Estimates, from a fitted model

# ML-estimated c lattice parameter [nm]; ML-estimated bulk modulus [GPa]
BaRh2Sn2 (I4/mmm) is 1.264 60
Bi$_2$Te$_{2.23}$S$_{0.77}$ (R$\bar{3}$m, No. 166) is 3.268 37.7
BH6La (R-3m) is 0.904 46.5
CaPtP (P63/mmc) is 0.935 105
Tb9Al4 (I4/m) is 0.665 54
NASICON-type Hf$_2$NaAs$_3$O$_{12}$ is 1.441 81
NaClO$_7$H$_6$ (P6$_3$mc, No. 186) is 0.690 22.8
Sr2CdGe2S6O (P-421m) is 0.652 49.8
Ag2As (P-62c) is 0.4862 81
Tb2CoO4 (I4/mmm) is 1.247 149
PrGe3Ru (P6_3/mmc) is 0.946 104
Cd$_3$AsSe$_4$Cl (P6$_3$mc, No. 186) is 0.973 33.7
SnZnSr (P6$_3$mc, No. 186) is 0.842 43.5
Ba0.4Sr0.6Ni12B6 (R-3m) is 1.080 180
AsPt$_3$ (I4/mmm, No. 139) is 0.858 211
Sn$_4$IrEuSi$_2$ (P4/mmm, No. 123) is 0.927 77
Y$_{0.1}$Tb$_{0.9}$TiGe (P4/nmm, No. 129) is 0.873 85
Cd2SnSiAs4 (I-4) is 1.153 66
YNd$_2$BrO$_4$ (P4/mmm, No. 123) is 1.081 81
Ti$_{0.958}$Nb$_{0.112}$Al$_{0.8835}$In$_{0.0465}$ (P4/mmm, No. 123) is 0.984 112
Sr3Yb2O5Cl2 (I4/mmm) is 1.831 77
MnN$_2$ (P6/mmm, No. 191) is 0.4110 95
CeZn$_{0.024}$Mg$_{0.776}$Bi$_2$ (P4/nmm, No. 129) is 1.006 53
LuNiTe2 (P4/nmm) is 0.892 51